CaSr₂Sb₂ in P3̄m1, 300 K
functional: ML-r²SCAN+rVV10
median free path (heat carriers): 16 nm

Ag₂TlAl₆SmCa₆ in C2/m
functional: ML-r2SCAN meta-GGA
permittivity at 633 nm (ε1): -5

ScPSe4 in P-1
functional: ML-r²SCAN shifted to the HSE06 gap + SOC
refractive index at 589 nm (along c): 2.9

CuIn₂CsSeS₃ in P1
functional: ML-r²SCAN+rVV10 and r²SCAN
electron Frohlich coupling: 1.0